Estimates, from a fitted model

# ML-estimated band gap energy [eV]; ML-estimated thermal conductivity [W/(m K)]; ML-estimated static dielectric constant; ML-estimated formation enthalpy [eV per atom]
RhKO2: 1.8 7.6 9.6 -1.32
O0.06B0.94 (R-3m): 2.1 51 9.7 -0.35
Li0.9Na0.1TaO3: 4.4 3.51 53 -2.92
LiYSb2Rh2S10: 1.1 1.32 22.0 -0.81
Cd5Ga2Te8: 1.5 1.74 11.1 -0.47
NbI3O: 1.1 0.77 10.5 -1.13
Ag2GeO3: 2.0 1.15 8.9 -1.01
SiGa2S6Pb: 2.8 0.91 17.8 -0.82
IrGeSe4: 1.1 5.1 13.8 -0.42
PrCaO3: 4.4 3.12 22.9 -3.36
Na3.2K0.8MgGe2Se6: 2.5 0.73 10.5 -1.05
Li0.8K0.2GaS2: 3.8 3.66 8.2 -1.24
OsSe1.92Te0.08: 1.1 7.1 19.9 -0.42
CeCsTe2: 2.2 0.92 10.1 -1.66
GdS0.57O1.33: 3.2 3.47 15.4 -3.30
Ga0.8Al3.2Cu2Te7: 1.5 3.14 10.4 -0.48
Cd0.14Hg0.86Te: 0.14 0.85 19.3 -0.20
Cu3Sb0.8Sn0.2S4: 0.9 2.58 12.9 -0.31
Na2Zn3H2Se3O12F4: 4.9 1.35 7.2 -1.51
NaB2.7Yb0.3P2S10: 2.6 2.02 6.9 -0.66
DySbSe2O: 0.8 1.53 52 -1.73
Rb6Cd3Hg2O8: 2.6 1.30 8.7 -1.24
RuAsO: 1.4 13.9 21.5 -0.88
Hf1.48Ti0.52O4: 3.7 3.22 26.5 -3.65